{"compound": "CoH3 (cobalt hydride)", "space_group": "P213", "method": "ML-r2SCAN and r2SCAN+rVV10", "refractive index": 3.22}
{"compound": "Li3NbO4", "space_group": "I-43m", "system": "Fe on Nb's site", "method": "ML-r2SCAN with HSE06 band edges", "remark": "further charges may be stable", "trap depth Ec − Et (0/-) [eV]": 3.63}
{"compound": "RaLaZnNbO6", "space_group": "P1", "method": "ML-HSE06", "predicted electronic band gap Eg with SOC included [eV]": 4.69}
{"compound": "LiIrPt", "space_group": "I4/mmm", "method": "ML-r2SCAN+rVV10", "ρ [g/cm^3]": 15.8}